Surrogate-model predictions

We ran estimated HSE06 on vacancy-assisted P on O sites (with V_O) with charge 0 in MgO (rock-salt) and found that its migration energy is 3.98 eV.
When the nearest-neighbour configuration of the Ni interstitial and Li substituting for Al in alpha-Al2O3 (R-3c) is calculated with ML-HSE06, the stabilization energy of the pair in Li_Al(-2) + Ni_i(0) → Li_Al–Ni_i(-2) is 0.51 eV.
When the 1NN complex of Cd occupying one Ga site with the Ni-on-Ga substitution in zinc-blende GaP (F-43m) is calculated with surrogate HSE06, the association energy for Cd_Ga(-1) + Ni_Ga(0) → Cd_Ga–Ni_Ga(-1) is 0.13 eV.
We ran ML-r2SCAN on Be_i in the +2 charge state in rhombohedral LaAlO3 and found that its kinetic barrier to long-range diffusion is 1.26 eV.
When the nearest-neighbour pair of Sc on the In sublattice and one Sr atom in place of a host In atom in bixbyite In2O3 (Ia-3) is calculated with estimated HSE06, the binding energy (positive if they attract) (Sc_In(0) + Sr_In(+1) → Sc_In–Sr_In(+1)) is 0.47 eV.
When a single N atom replacing O with the P-on-Hf substitution as its nearest neighbour in polar orthorhombic HfO2 is calculated with ML-estimated HSE06, the fixed-charge binding energy for N_O(+5) + P_Hf(+1) → N_O–P_Hf(+6) is 1.41 eV.
When the nearest-neighbour configuration of Al substituting for Zn and interstitial Zn in InGaZnO4 (P2/m) (an ordered alloy) is calculated with surrogate HSE06, the binding energy (positive if they attract) (Fermi level at mid-gap) is -0.82 eV.
We ran surrogate HSE06 on a complex of substitutional Sc on the Zr site and the Mn_i defect at nearest-neighbour separation in monoclinic ZrO2 (P21/c) and found that its binding energy of the complex formed via Sc_Zr(-1) + Mn_i(+1) → Sc_Zr–Mn_i(0) is 0.53 eV.